Estimates, from a fitted model

ML-estimated low-frequency dielectric constant
RuSe1.6S0.4: 18.8
CaIr0.52Pd0.48O3: 17.3
Cs3Fe2Sb2I6Cl9: 8.0
YBrO (P4/nmm): 12.4
K2CuBr4: 5.9
Zr2Sb2Pb2O11: 33.5
InCl2: 10.2
CeZr2Ge3BO13: 12.6